Values estimated by a neural network for possibly hypothetical materials (not calculations)

We ran an ML model of a dielectric-dependent hybrid + spin-orbit coupling on the K$_x$Ag$_{1-x}$NbO$_3$ (x = 0.5)/BiLuO$_3$ interface, coherently strained to (001)-oriented PbZrO$_3$ (remark: this method failed a lab check) and found that its barrier height for holes going from the first layer to the second layer is -0.43 eV. When the β-AlIn$_x$Ga$_{1-x}$O$_3$ (x = 0.25)/β-Al$_{1.25}$In$_{0.25}$Ga$_{0.5}$O$_3$ interface, coherently strained to (010)-oriented β-Al$_{0.25}$In$_{0.25}$Ga$_{1.5}$O$_3$ is calculated with an ML model of a dielectric-dependent hybrid + spin-orbit coupling (remark: this method failed a lab check), the barrier height for holes going from the first layer to the second layer is 0.06 eV. When SrZr0.5Sn0.5O3/CaHfO3 on BaSnO3(001) is calculated with an ML model of a dielectric-dependent hybrid + spin-orbit coupling (remark: this method failed a lab check), the barrier height for holes going from the first layer to the second layer is -0.22 eV. When the AgTa$_x$Nb$_{1-x}$O$_3$ (x = 0.25)/AgNbO$_3$ interface, coherently strained to (001)-oriented SrTiO$_3$ is calculated with an ML model of a dielectric-dependent hybrid + spin-orbit coupling (remark: this method failed a lab check), the barrier height for holes going from the first layer to the second layer is -0.05 eV. When the β-Ga$_2$O$_3$/β-AlGaO$_3$ interface, coherently strained to (001)-oriented β-Al$_{1.25}$Ga$_{0.75}$O$_3$ is calculated with an ML model of a dielectric-dependent hybrid + spin-orbit coupling (remark: this method failed a lab check), the barrier height for holes going from the first layer to the second layer is 0.11 eV. We ran an ML model of a dielectric-dependent hybrid + spin-orbit coupling on the BaHf$_x$Ti$_{1-x}$O$_3$ (x = 0.5)/BaZrO$_3$ interface, coherently strained to (001)-oriented SrZrO$_3$ (remark: this method failed a lab check) and found that its barrier height for holes going from the first layer to the second layer is 0.34 eV. We ran an ML model of a dielectric-dependent hybrid + spin-orbit coupling on the β-Ga$_2$O$_3$/β-(Al$_x$In$_{1-x}$)$_2$O$_3$ (x = 0.75) interface, coherently strained to ($\bar{2}$01)-oriented β-Al$_{0.25}$Ga$_{1.75}$O$_3$ (remark: this method failed a lab check) and found that its barrier height for holes going from the first layer to the second layer is 0.03 eV. We ran an ML model of a dielectric-dependent hybrid + spin-orbit coupling on the β-(Al$_x$Ga$_{1-x}$)$_2$O$_3$ (x = 0.375)/β-AlIn$_x$Ga$_{1-x}$O$_3$ (x = 0.5) interface, coherently strained to ($\bar{2}$01)-oriented β-AlGaO$_3$ (remark: this method failed a lab check) and found that its barrier height for holes going from the first layer to the second layer is -0.45 eV. When the β-Al$_{0.75}$In$_{0.5}$Ga$_{0.75}$O$_3$/β-(Al$_x$Ga$_{1-x}$)$_2$O$_3$ (x = 0.375) interface, coherently strained to (010)-oriented β-Al$_{1.5}$In$_{0.5}$O$_3$ is calculated with an ML model of a dielectric-dependent hybrid + spin-orbit coupling (remark: this method failed a lab check), the barrier height for holes going from the first layer to the second layer is 0.03 eV. When the La$_x$Y$_{1-x}$InO$_3$ (x = 0.5)/Ba$_{0.5}$Ca$_{0.5}$Sn$_{0.75}$Ti$_{0.25}$O$_3$ interface, coherently strained to (001)-oriented KTaO$_3$ is calculated with an ML model of a dielectric-dependent hybrid + spin-orbit coupling (remark: this method failed a lab check), the barrier height for holes going from the first layer to the second layer is 0.66 eV. When the β-Al$_{0.5}$In$_{0.25}$Ga$_{1.25}$O$_3$/β-(Al$_x$Ga$_{1-x}$)$_2$O$_3$ (x = 0.25) interface, coherently strained to ($\bar{2}$01)-oriented β-AlGaO$_3$ is calculated with an ML model of a dielectric-dependent hybrid + spin-orbit coupling (remark: this method failed a lab check), the barrier height for holes going from the first layer to the second layer is 0.25 eV. We ran an ML model of a dielectric-dependent hybrid + spin-orbit coupling on the Ba$_{0.5}$Ca$_{0.5}$Hf$_{0.25}$Ti$_{0.75}$O$_3$/PbTiO$_3$ interface, coherently strained to (001)-oriented KTaO$_3$ (remark: this method failed a lab check) and found that its barrier height for holes going from the first layer to the second layer is -1.20 eV. When the NaNb$_x$Sb$_{1-x}$O$_3$ (x = 0.5)/LaScO$_3$ interface, coherently strained to (001)-oriented Ca$_{0.5}$Pb$_{0.5}$Zr$_{0.5}$Ge$_{0.5}$O$_3$ is calculated with an ML model of a dielectric-dependent hybrid + spin-orbit coupling (remark: this method failed a lab check), the barrier height for holes going from the first layer to the second layer is -0.43 eV. When the SrSnO$_3$/Ba$_x$Pb$_{1-x}$ZrO$_3$ (x = 0.5) interface, coherently strained to (001)-oriented LaGa$_{0.5}$Y$_{0.5}$O$_3$ is calculated with an ML model of a dielectric-dependent hybrid + spin-orbit coupling (remark: this method failed a lab check), the barrier height for holes going from the first layer to the second layer is -1.25 eV. We ran an ML model of a dielectric-dependent hybrid + spin-orbit coupling on the La$_x$Bi$_{1-x}$InO$_3$ (x = 0.5)/BaSnO$_3$ interface, coherently strained to (001)-oriented SrZrO$_3$ (remark: this method failed a lab check) and found that its barrier height for holes going from the first layer to the second layer is 1.20 eV. When the Sr$_{0.5}$Pb$_{0.5}$Zr$_{0.25}$Ti$_{0.75}$O$_3$/Ba$_{0.5}$Sr$_{0.5}$Hf$_{0.25}$Sn$_{0.75}$O$_3$ interface, coherently strained to (001)-oriented PrScO$_3$ is calculated with an ML model of a dielectric-dependent hybrid + spin-orbit coupling (remark: this method failed a lab check), the barrier height for holes going from the first layer to the second layer is 1.51 eV.